Estimates, from a fitted model

# ML-estimated thermal conductivity [W/(cm K)]; ML-estimated θ_D [K]; ML-estimated highest optical phonon frequency [cm⁻¹]; ML-estimated average atomic volume [Å³]; ML-estimated volume modulus [GPa]
Tm5(SnSb)2 is 0.09 223 186 26.6 67
KSi3H8N7 is 0.034 522 2848 9.97 43.3
Zn3Cd5SiSe4S6 is 0.013 232 471 23.4 56
Ti0.2Zr0.8SbRu is 0.064 298 270 19.56 145
Mg2Si0.64Ge0.36 is 0.040 532 282 21.4 54
Cs2MnEu2Ge2O10 is 0.022 295 857 16.58 71
DyOSbSe2 is 0.015 211 437 22.1 63
NaPt2P2 is 0.12 218 469 17.41 112
LiCdAs (space group F-43m) is 0.046 299 257 20.3 52
Nd4H6C3O3 is 0.031 364 2310 12.15 76
Pr3Y5O12 (space group Ia-3d) is 0.048 434 608 15.55 141
Ce0.56Gd0.44O1.885 (space group Fm-3m) is 0.070 428 532 13.53 184
Ca2In2O5 is 0.044 397 670 14.10 125
Tb3GdSe6 is 0.010 233 219 25.1 71
RhGe2 (space group P21/c) is 0.14 355 278 15.97 149
CdAg2As2S5 is 0.0051 200 389 21.9 34.0
K3LiTe6Ge2 (space group C2/c) is 0.0067 142 331 34.5 15.3
RuAsSe is 0.11 429 340 17.34 135
TmLiSe2 is 0.025 249 245 22.7 45.4
KLaPdS3 is 0.016 235 352 24.9 38.6
Hf5.95Cr0.85Se0.06Te2.14 is 0.047 240 234 21.0 121
Ba3Sn3Bi2O12 is 0.019 393 695 15.12 132
Ba0.15Sr0.85SnO3 is 0.033 517 758 13.25 166
Nb4GeTe4 is 0.012 228 274 24.6 56